LaNi2Zn [Pmma], Zn and Ni on each other's sites, charge: 0 by ML-r2SCAN meta-GGA → ΔE for site exchange of a nearby atom pair 0.47 eV
Nb₄Zn₁₂Bi₃Rh₃O₃₁ [Imma], Rh–Zn exchange defect, charge: 0 by ML-r2SCAN meta-GGA → ΔE for site exchange of a nearby atom pair 0.30 eV
Nb₄Cr₂Ga₅ [Ibam], Cr–Nb exchange defect, charge: 0 by ML-r2SCAN meta-GGA → ΔE for site exchange of a nearby atom pair 0.52 eV
Sc₂BC₂ [I4/mmm], C–Sc exchange defect, charge: 0 by ML-r2SCAN meta-GGA → ΔE for site exchange of a nearby atom pair 10.22 eV
La₂ZnPdO₆ [P2₁/c], Pd–Zn exchange defect, charge: 0 by ML-r2SCAN meta-GGA → ΔE for site exchange of a nearby atom pair 1.22 eV
Sr₃SbP [Pnma], P–Sb exchange defect, charge: 0 by ML-r2SCAN meta-GGA → ΔE for site exchange of a nearby atom pair 0.50 eV
PdSc [P213], Sc and Pd on each other's sites, charge: 0 by ML-r2SCAN meta-GGA → ΔE for site exchange of a nearby atom pair 2.29 eV
Y₃Ni₄B₄C₃ [I4/mmm], B–Ni exchange defect, charge: 0 by ML-r2SCAN meta-GGA → ΔE for site exchange of a nearby atom pair 2.59 eV
ordered NiIn₀.₅Al₀.₅ [P4/mmm], In–Ni exchange defect, charge: 0 by ML-r2SCAN meta-GGA → ΔE for site exchange of a nearby atom pair 1.85 eV
La₅Au₂N₂ [Ima2], Au–La exchange defect, charge: 0 by ML-r2SCAN meta-GGA → ΔE for site exchange of a nearby atom pair 2.67 eV
NiTe [Pmma], Ni and Te on each other's sites, charge: 0 by ML-r2SCAN meta-GGA → ΔE for site exchange of a nearby atom pair 3.22 eV
Np₃BeGaSbS₆ [Pba2], Be–Ga exchange defect, charge: 0 by ML-r²SCAN+rVV10 → ΔE for site exchange of a nearby atom pair 0.42 eV